These calculated values have been blurred a little, so none is exact

monoclinic HfO2 (space group P21/c), C on O's site next to F on O's site by approximate HSE06 hybrid DFT → transition level above valence band (+2/-1) 2.69 eV